# Neural-network predictions (not first-principles results)

ML-r2SCAN run on glassy Mo-P-Al (18 at.% P and 15 at.% Al, balance Mo) (remark: a learned potential made the glass) finished: density = 8.11 g/cm³
ML-r²SCAN+rVV10 run on amorphous Si72Ca28 oxynitride with 81% N (remark: a learned potential made the glass) finished: density = 2.95 g/cm³
ML-r²SCAN+rVV10 run on lanthanum tungsten aluminum oxide glass (La0.64W0.25Al0.11O1.875) (remark: a learned potential made the glass) finished: density = 6.25 g/cm³
ML-r2SCAN run on amorphous Zr59Ta35Y6 (remark: a learned potential made the glass) finished: density = 9.24 g/cm³
ML-r²SCAN+rVV10 run on silicon zirconium boron sodium oxide glass (Si0.8Zr0.09B0.06Na0.05O1.895) (remark: a learned potential made the glass) finished: density = 2.43 g/cm³
ML-r²SCAN+rVV10 run on S-In-Ge-Te glass (28 at.% In, 20 at.% Ge and 7 at.% Te, balance S) (remark: a learned potential made the glass) finished: density = 4.67 g/cm³
ML-r²SCAN+rVV10 run on Sb-Ge-Se glass (30 at.% Ge and 27 at.% Se, balance Sb) (remark: a learned potential made the glass) finished: density = 5.49 g/cm³
ML-r²SCAN+rVV10 run on Ti-Hf-O glass (cation ratio Ti:Hf = 69:31) (remark: a learned potential made the glass) finished: density = 5.78 g/cm³
ML-r²SCAN+rVV10 run on Te-Ag glass (15 at.% Ag, balance Te) (remark: a learned potential made the glass) finished: density = 6.37 g/cm³
ML-r²SCAN+rVV10 run on boron gallium silicon aluminum oxide glass (B0.3Ga0.27Si0.22Al0.21O1.61) (remark: a learned potential made the glass) finished: density = 2.99 g/cm³
ML-r²SCAN+rVV10 run on Se-As-Al glass (23 at.% As and 12 at.% Al, balance Se) (remark: a learned potential made the glass) finished: density = 4.24 g/cm³
ML-r²SCAN+rVV10 run on Si-doped TeO2 glass (12 cation % Si) (remark: a learned potential made the glass) finished: density = 5.29 g/cm³
ML-r²SCAN+rVV10 run on amorphous Hf90Cu10 oxide (remark: a learned potential made the glass) finished: density = 9.35 g/cm³
ML-r²SCAN+rVV10 run on aluminum magnesium zirconium oxide glass (Al0.55Mg0.27Zr0.18O1.455) (remark: a learned potential made the glass) finished: density = 3.61 g/cm³
ML-r2SCAN run on amorphous Co55P15Al12Nb18 (remark: a learned potential made the glass) finished: density = 7.63 g/cm³
ML-r2SCAN run on amorphous Zr58W25Al17 (remark: a learned potential made the glass) finished: density = 8.52 g/cm³
ML-r2SCAN run on glassy Ti-Ni-B (33 at.% Ni and 27 at.% B, balance Ti) (remark: a learned potential made the glass) finished: density = 6.01 g/cm³
ML-r2SCAN run on glassy Mg-Zr-Si (19 at.% Zr and 13 at.% Si, balance Mg) (remark: a learned potential made the glass) finished: density = 2.81 g/cm³
ML-r²SCAN+rVV10 run on As-Hf glass (49 at.% Hf, balance As) (remark: a learned potential made the glass) finished: density = 9.44 g/cm³
ML-r²SCAN+rVV10 run on AlYON glass (31 at.% Al, 10.3 at.% Y, 52.3 at.% O and 6.5 at.% N) (remark: a learned potential made the glass) finished: density = 3.72 g/cm³
ML-r2SCAN run on glassy W-Si-Al (14 at.% Si and 6 at.% Al, balance W) (remark: a learned potential made the glass) finished: density = 16.15 g/cm³
ML-r2SCAN run on glassy Cu-W-Si (17 at.% W and 12 at.% Si, balance Cu) (remark: a learned potential made the glass) finished: density = 10.49 g/cm³
ML-r²SCAN+rVV10 run on amorphous Hf80Zr20 oxide (remark: a learned potential made the glass) finished: density = 8.72 g/cm³
ML-r²SCAN+rVV10 run on amorphous Ga47Se37Sb16 (remark: a learned potential made the glass) finished: density = 5.24 g/cm³